Surrogate-model predictions

{"compound": "4H-SiC", "system": "boron atom occupying a carbon lattice site next to a bismuth atom occupying a carbon lattice site", "method": "estimated HSE06", "remark": "shallow levels aren't counted", "transition level above valence band (0/-2) [eV]": 2.98}
{"compound": "alpha-GaN", "system": "carbon atom occupying a gallium lattice site next to a native gallium interstitial", "method": "ML-estimated HSE06", "remark": "shallow levels aren't counted", "transition level above valence band (+2/+1) [eV]": 2.48}